Eu5Al2Ge6 | ML-estimated lattice contribution to the thermal conductivity | 4.89 W/(m K)